Estimates, from a fitted model

For each compound: ML-estimated highest phonon frequency [cm⁻¹]; ML-estimated enthalpy of formation [eV atom⁻¹]; ML-estimated Debye θ [kelvin]; ML-estimated melting point [K]; ML-estimated bulk modulus B [GPa]
Ca2Al2Si4Ni3O16: 1000, -2.86, 690, 1845, 143
Cs2KZnC6N6: 2000, -0.16, 150, 495, 15.1
EuC2(OCl)2: 1400, -1.66, 210, 724, 21.9
DyMn2Ge2: 280, -0.55, 330, 1550, 96
BeFeB: 920, -0.29, 780, 1776, 178
Zr4P3 (space group I-43d): 370, -1.41, 400, 2337, 146
Hf0.8Zr0.2SiO4: 1000, -3.55, 630, 2182, 241
Sr3Ta2ZnO9: 840, -3.14, 360, 2079, 150